ML estimates for materials that may not exist

1. Na5MnN4 (space group Pmmn, no. 59): ML-r²SCAN with spin–orbit coupling conduction band spin splitting parameter α_c 0.0000 eV Å
2. Pt2CuGa6 (space group C2/m): ML-DFT (r2SCAN) −ε_1/ε_2 at 633 nm 0.28
3. KMnCr2O8 (space group P-1): ML-r²SCAN+U shifted to the HSE06 gap Δn (long-wavelength limit) 0.117
4. Ag2ThTe3 (space group C2/m, no. 12): ML-r²SCAN+rVV10 ΔE_f with SOC -0.74 eV atom⁻¹
5. Cu4Au3Sn (space group R-3m): ML-DFT (r2SCAN) cohesive energy E_c including the spin-orbit interaction 3.67 eV atom⁻¹
6. FrNiZnF6 (space group Imma, no. 74): ML-DFT (r2SCAN) E_coh 3.80 eV atom⁻¹
7. Ra3TiFe2Co3Cl3O10 (space group Cmcm, no. 63): ML-r²SCAN+U electron effective mass m_n* (density of states) 5.3 m0
8. C10H15Cl2N3Zn (space group P-1, no. 2): ML-r²SCAN and r²SCAN+rVV10 lattice contribution to the static dielectric constant 0.94